Estimates for ideal, clean interfaces

| compound | method | remark | work of separation [J/m²] |
|---|---|---|---|
| MoN(10-10) deposited on CrB4(100) | ML-r2SCAN+rVV10 | - | 5.16 |
| Immm Nb3B4(001) on Fm-3m Li3Sb(110) | ML-r2SCAN+rVV10 | this method failed a lab check: work of separation | 1.82 |
| BaPd(010) deposited on NbB(001) | ML-r2SCAN+rVV10 | - | 1.54 |
| TaGe2(0001) deposited on SnS(100) | ML-r2SCAN+rVV10 | this method failed a lab check: work of separation | 1.07 |
| CuAu3(110) deposited on AlB2-type YSi2(11-20) | ML-r2SCAN+rVV10 | - | 2.16 |
| LaRh2(100) deposited on trigonal Si3N4(10-10) | ML-r2SCAN+rVV10 | this method failed a lab check: work of separation | 3.17 |
| AgMg(110)/Na2O(111) (antifluorite type) | ML-r2SCAN+rVV10 | this method failed a lab check: a work of adhesion's change between two substrates | 0.66 |
| P4/nmm InBi(001) on Fd-3m LiZn(100) | ML-r2SCAN+rVV10 | - | 0.93 |
| Fm-3m Co2FeAl(100) on P63/mmc Nb2GaC(0001) | ML-r2SCAN+rVV10 | - | 5.54 |
| TiAl3(112) deposited on Ta2N(10-10) | ML-r2SCAN+rVV10 | - | 3.82 |
| Ta2C(10-10) deposited on NbRh3(100) | ML-r2SCAN+rVV10 | - | 5.75 |
| VNi3(001) deposited on FeAl6(111) | ML-r2SCAN+rVV10 | - | 4.35 |
| cubic C(100) deposited on PdS2(001) | ML-r2SCAN+rVV10 | - | 2.04 |
| La(111)/Ti-terminated Ti5Si3(10−11) (Mn5Si3 type) | ML-r2SCAN+rVV10 | this method has passed no lab check, and failed one on pairs that react | 2.6 |
| Pm-3n W(111) on R-3m KNdS2(0001) | ML-r2SCAN+rVV10 | this method failed a lab check: work of separation | 0.64 |
| Rb2O(111) deposited on InGaAs2(100) [zincblende (110)] | ML-r2SCAN+rVV10 | - | 0.39 |